ML estimates for materials that may not exist:

Calculations on the (131) surface plane of KVOBr4 (C2) with ML-r²SCAN+rVV10 yield an ionization energy of 7.09 eV.
With ML-r2SCAN meta-GGA, we obtain for the (01-15) surface of YInO3 (R-3c) an ionization energy of 6.04 eV.
With ML-r2SCAN meta-GGA, we obtain for the (104) surface of PbBi2Ta2O9 (I4/mmm) an ionization energy of 6.16 eV.
With ML-r2SCAN meta-GGA, we obtain for the (110) surface plane of K2NaGdHF5 (I4mm) an ionization energy of 4.85 eV.
Calculations on the (0001) surface plane of Ga2SeS2 (R-3m) with ML-r²SCAN+rVV10 yield an ionization energy of 6.54 eV.
Calculations on the (032) surface of CuAlSi2As4 (Pc) with ML-r²SCAN+rVV10 yield an ionization energy of 5.13 eV.
With ML-r²SCAN+rVV10, we obtain for the (110) surface of Na3TaTe4 (I-43m) an ionization energy of 4.37 eV.
Calculations on the (10-12) surface plane of Hf2Zr3Te18At10W15Se12 (P6_3/mmc) with ML-r²SCAN+rVV10 yield an ionization energy of 4.63 eV.
Calculations on the (20-1) surface plane of K2NaMnGa4O10 (C2) with ML-r²SCAN+U yield an ionization energy of 4.89 eV.
With ML-r2SCAN meta-GGA, we obtain for the (100) surface plane of K4Pa3UO12 (Im-3m) an ionization energy of 2.74 eV.
With ML-r2SCAN meta-GGA, we obtain for the (10-10) surface plane of Ca2Sr(CO3)3 (P31c) an ionization energy of 5.73 eV.
With ML-r²SCAN+rVV10, we obtain for the (0001) surface plane of Ag2SnF6 (R-3) an ionization energy of 7.51 eV.